Estimated by a model fitted to DFT

Q: What does ML-hybrid DFT (HSE06) give for a complex of substitutional In on the Si site and a C vacancy (In<sub>Si</sub>–V<sub>C</sub>) in 3C-SiC (remark: shallow levels aren't counted)?
A: The transition level above valence band (+1/0) is 1.93 eV.

Q: What does ML-predicted hybrid DFT (HSE06) give for a complex of substitutional W on the Hf site and an O vacancy (W<sub>Hf</sub>–V<sub>O</sub>) in orthorhombic HfO<sub>2</sub> (Pca2<sub>1</sub>, no. 29) (remark: shallow levels aren't counted)?
A: The transition level above valence band (+3/+2) is 3.12 eV.

Task: estimate the ML-predicted DFT (r2SCAN) result for B<sub>i</sub> migration in monoclinic ZrO<sub>2</sub> (P2<sub>1</sub>/c, no. 14) (charge state -1).
Answer: migration barrier 1.82 eV

Task: estimate the ML-hybrid DFT (HSE06) result for Fe on Al's site next to Li on Al's site in alpha-Al2O3 (R-3c) (remark: shallow levels aren't counted).
Answer: transition level above valence band (+1/0) 0.67 eV